Estimates from a network trained on simulations for real and hypothetical materials

Compound & Method & Remark & Effective workfunction Φ_eff [eV] \\
\hline
crystalline V3HfN4–amorphous Al2O3 interface, with 4.5 O/nm² at the interface & ML-r2SCAN & a learned potential made the glass; this method failed a lab check & 5.29 \\
crystalline Ti3OsN4–amorphous ZrO2 interface, with 7 O/nm² at the interface & ML-r2SCAN & a learned potential made the glass; this method failed a lab check & 5.21 \\
crystalline V3WN4–amorphous HfSiO4 interface & ML-r2SCAN & a learned potential made the glass; this method failed a lab check & 4.21 \\
crystalline AgScC2–amorphous Al2O3 interface, with 2 O/nm² at the interface & ML-r2SCAN & a learned potential made the glass; this method failed a lab check & 3.81 \\
largely disordered Al–amorphous ZrO2 interface, with 7 O/nm² at the interface & ML-r2SCAN & a learned potential made the glass; this method failed a lab check & 3.48 \\
Pd3Ca–amorphous HfSiO4 interface & ML-r2SCAN & a learned potential made the glass; this method failed a lab check & 4.15 \\
Mg3La on amorphous ZrO2 & ML-r2SCAN & a learned potential made the glass; this method failed a lab check & 3.54 \\
NbSi–amorphous ZrO2 interface & ML-r2SCAN & a learned potential made the glass; this method failed a lab check & 4.03 \\